Estimated by a model fitted to DFT

Within ML-estimated r2SCAN+rVV10, hexagonal C(0001) on monoclinic NbTe<sub>2</sub>(20-1) is found to have a work of separation of 0.35 J/m². Within ML-estimated r2SCAN+rVV10, P21212 Pd7Se4(100) on I4/mmm TiAl3(112) is found to have a work of separation of 3.1 J/m². tetragonal WSi<sub>2</sub>(001) on orthorhombic CaTi<sub>2</sub>O<sub>4</sub>(010) was studied in ML-estimated r2SCAN+rVV10, where its work of separation equals 2.88 J/m². Within ML-estimated r2SCAN+rVV10, tetragonal Ta<sub>2</sub>Si(112) on cubic InTe(111) is found to have a work of separation of 2.26 J/m². Within ML-estimated r2SCAN+rVV10, hexagonal TiB<sub>2</sub>(10-11) on rhombohedral SrSn<sub>2</sub>As<sub>2</sub>(0001) is found to have a work of separation of 1.09 J/m². Within ML-estimated r2SCAN+rVV10, Zn(0001) on a N-terminated Ti<sub>3</sub>AlN(001) (antiperovskite type) substrate (remark: this method has passed no lab check, and failed one on pairs that react) is found to have a work of separation of 1.93 J/m². cubic BaNbO<sub>3</sub>(100) on rhombohedral RbHoS<sub>2</sub>(0001) was studied in ML-estimated r2SCAN+rVV10 (remark: this method failed a lab check: work of separation), where its work of separation equals 0.49 J/m². Within ML-estimated r2SCAN+rVV10, monoclinic MoTe<sub>2</sub>(001) on hexagonal ThIr<sub>5</sub>(10-10) is found to have a work of separation of 1.76 J/m². Within ML-estimated r2SCAN+rVV10, rhombohedral Ni<sub>3</sub>S<sub>2</sub>(10-11) on orthorhombic AlInN<sub>2</sub>(010) [wurtzite (10-10)] (remark: this method failed a lab check: work of separation) is found to have a work of separation of 1.42 J/m². Within ML-estimated r2SCAN+rVV10, cubic YZn(100) on tetragonal HfO<sub>2</sub>(100) (remark: this method failed a lab check: work of separation) is found to have a work of separation of 2.34 J/m². Within ML-estimated r2SCAN+rVV10, Sr(111) on a MoO<sub>2</sub>(−101) (tugarinovite type) substrate (remark: this method has passed no lab check, and failed one on pairs that react) is found to have a work of separation of 2.39 J/m². tetragonal CuAl<sub>2</sub>(101) on monoclinic GdNbO<sub>4</sub>(110) was studied in ML-estimated r2SCAN+rVV10 (remark: this method failed a lab check: work of separation), where its work of separation equals 1.1 J/m². rhombohedral Ti<sub>2</sub>O<sub>3</sub>(11-20) on orthorhombic YGe(010) was studied in ML-estimated r2SCAN+rVV10, where its work of separation equals 1.49 J/m². orthorhombic ZrSi<sub>2</sub>(001) on cubic YZn(100) was studied in ML-estimated r2SCAN+rVV10, where its work of separation equals 2.61 J/m². cubic NdZn(110) on hexagonal V<sub>2</sub>AlC(0001) was studied in ML-estimated r2SCAN+rVV10, where its work of separation equals 3.3 J/m². cubic V<sub>3</sub>Sb(110) on cubic YbPd(110) was studied in ML-estimated r2SCAN+rVV10, where its work of separation equals 3.12 J/m².